A fitted model's guesses for possibly hypothetical materials (not simulated directly).

formula  space group  theory  electron effective mass [m_e]
K5Li5Co2Ir2F24  P-3m1, trigonal  ML-r2SCAN+U  27